Machine-learning estimates, not calculations

formula & theory & remark & result \\
\hline
Ti$_5$Si$_3$(10$\bar{1}$0) [P6$_3$/mcm]/V$_8$N(100) [P4$_2$/mnm] interface & ML-estimated r2SCAN+rVV10 & - & work per unit area to separate the interface into two free surfaces 5.37 J/m² \\
Al(110) [Fm$\bar{3}$m]/LaSF(101) [P4/nmm] interface & ML-estimated r2SCAN+rVV10 & this method failed a lab check: work of separation & work per unit area to separate the interface into two free surfaces 0.83 J/m² \\
PaN(100) [Fm$\bar{3}$m]/BAs(100) [F$\bar{4}$3m] interface & ML-estimated r2SCAN+rVV10 & this method failed a lab check: work of separation & work per unit area to separate the interface into two free surfaces 3.09 J/m² \\
Sn(100)–La$_2$SiO$_5$(100) interface & ML-estimated r2SCAN+rVV10 & this method failed a lab check: a work of adhesion's change between two substrates & reversible work per unit area to separate the interface into two free surfaces 0.67 J/m² \\
RuAl(110)–TiAl-terminated Ti$_3$AlC(001) interface & ML-estimated r2SCAN+rVV10 & this method has passed no lab check, and failed one on pairs that react & reversible work per unit area to separate the interface into two free surfaces 3.93 J/m² \\
Fm-3m PbTe(100) on Fm-3m NaBr(100) & ML-estimated r2SCAN+rVV10 & - & work per unit area to separate the interface into two free surfaces 0.24 J/m² \\
Ni(100) [Fm$\bar{3}$m]/PbS(100) [Fm$\bar{3}$m] interface & ML-estimated r2SCAN+rVV10 & this method failed a lab check: work of separation & work per unit area to separate the interface into two free surfaces 2.03 J/m² \\
LiTl(100) [Pm$\bar{3}$m]/Sn(100) [I4$_1$/amd] interface & ML-estimated r2SCAN+rVV10 & - & work per unit area to separate the interface into two free surfaces 1.18 J/m² \\
Mo$_3$Ge(100) [Pm$\bar{3}$n]/CdS(11$\bar{2}$0) [P6$_3$mc] interface & ML-estimated r2SCAN+rVV10 & this method failed a lab check: work of separation & work per unit area to separate the interface into two free surfaces 2.02 J/m² \\
V$_3$B$_2$(100) [P4/mbm]/TiSi$_2$(001) [Cmcm] interface & ML-estimated r2SCAN+rVV10 & - & work per unit area to separate the interface into two free surfaces 4.46 J/m² \\
HfMo$_2$(100) [Fd$\bar{3}$m]/KMgF$_3$(100) [Pm$\bar{3}$m] interface & ML-estimated r2SCAN+rVV10 & this method failed a lab check: work of separation & work per unit area to separate the interface into two free surfaces 1.09 J/m² \\
Sr$_2$SnS$_4$(100) [Ama2]/ZnTe(110) [F$\bar{4}$3m] interface & ML-estimated r2SCAN+rVV10 & - & work per unit area to separate the interface into two free surfaces 0.65 J/m² \\
Ti$_8$C$_5$(01$\bar{1}$2) [R$\bar{3}$m]/TiW(110) [Fd$\bar{3}$m] [bcc (110)] interface & ML-estimated r2SCAN+rVV10 & - & work per unit area to separate the interface into two free surfaces 3.89 J/m² \\
Ni(001)–Sc-terminated ScB$_2$(11$\bar{2}$1) interface & ML-estimated r2SCAN+rVV10 & this method has passed no lab check, and failed one on pairs that react & reversible work per unit area to separate the interface into two free surfaces 3.9 J/m² \\
NbGa$_3$(101) [I4/mmm]/Al$_2$O$_3$(01$\bar{1}$2) [R$\bar{3}$c] interface & ML-estimated r2SCAN+rVV10 & this method failed a lab check: work of separation & work per unit area to separate the interface into two free surfaces 1.05 J/m² \\
Fd-3m ZrMo2(100) on P2/c MgWO4(110) & ML-estimated r2SCAN+rVV10 & this method failed a lab check: work of separation & work per unit area to separate the interface into two free surfaces 2.05 J/m² \\
TaN(100) [Fm$\bar{3}$m]/FeRh(111) [Pm$\bar{3}$m] interface & ML-estimated r2SCAN+rVV10 & - & work per unit area to separate the interface into two free surfaces 2.5 J/m² \\
In(001) [I4/mmm]/Ir$_2$P(111) [Fm$\bar{3}$m] interface & ML-estimated r2SCAN+rVV10 & - & work per unit area to separate the interface into two free surfaces 2.51 J/m² \\
Im-3m Cs(110) on Pm-3n Cr3Si(110) & ML-estimated r2SCAN+rVV10 & - & work per unit area to separate the interface into two free surfaces 1.02 J/m² \\
CoSn$_2$(101) [I4/mcm]/Ti$_2$O$_3$(11$\bar{2}$0) [R$\bar{3}$c] interface & ML-estimated r2SCAN+rVV10 & - & work per unit area to separate the interface into two free surfaces 1.02 J/m² \\
RbBr(110) [Fm$\bar{3}$m]/ZnTe(110) [F$\bar{4}$3m] interface & ML-estimated r2SCAN+rVV10 & - & work per unit area to separate the interface into two free surfaces 0.22 J/m² \\
Pnnm InS(101) on F-43m ZnTe(110) & ML-estimated r2SCAN+rVV10 & - & work per unit area to separate the interface into two free surfaces 0.33 J/m² \\
TiH$_2$(101) [I4/mmm]/HoHg(100) [Pm$\bar{3}$m] interface & ML-estimated r2SCAN+rVV10 & - & work per unit area to separate the interface into two free surfaces 2.3 J/m² \\
MgBe$_2$N$_2$(10$\bar{1}$1) [P$\bar{3}$m1]/ZnSnP$_2$(100) [I$\bar{4}$2d] interface & ML-estimated r2SCAN+rVV10 & - & work per unit area to separate the interface into two free surfaces 0.43 J/m² \\